compound & space group & system & functional & remark & result \\
\hline
HfSiS–ML GaSe interface & - & - & ML-r2SCAN+rVV10 with HSE06 band edges & this method failed a lab check & electron barrier 1.40 eV \\
Y2Cu8B & Amm2 & (160) slab & ML-DFT (r2SCAN) & - & surface energy 1.53 J/m² \\
PdLa4Cu4FeO13 & P4/m & - & ML-hybrid DFT (HSE06) & - & estimated band gap 1.00 eV \\
In7Si16Bi & P63/mmc & - & ML-HSE06+D3 & - & estimated band gap 0.00 eV \\
BeAl4S7 & C2 & (130) surface & ML-DFT (r2SCAN) & - & ionization energy 6.56 eV \\
amorphous Ca51Ge49 oxide & - & - & ML-r2SCAN+rVV10 & a learned potential made the glass & formation energy -2.48 eV/atom \\
V35Ni2AgS7 & Pm & (100) slab & ML-RPBE & - & surface energy 1.68 J/m² \\
ZrO2 & Pca21 & Co on Zr's site & ML-PBE0 & further charges may be stable & transition level above valence band (0/-1) 1.22 eV \\
amorphous SiO2/HfO2 with a mixed-oxide dipole layer (75% Pr, 25% Ho) & - & - & ML-DFT (r2SCAN) & a learned potential made the glass; this method failed a lab check; the HfO2 is largely crystalline & threshold shift -0.552 V \\
P63mc ZnO(11-20) on I-42m Zr3GeO8(101) & - & - & ML-r2SCAN+rVV10 with HSE06 band edges & - & valence offset (film less substrate) 0.87 eV \\
Mo2O4(P2O7) & Pnma & copper interstitial defect & ML-r2SCAN with HSE06 band edges & further charges may be stable & transition level above valence band (+1/0) 3.38 eV \\
Na3Li3TbHf3N7 & P3m1 & - & ML-DFT (r2SCAN) & - & electron effective mass 0.72 electron masses \\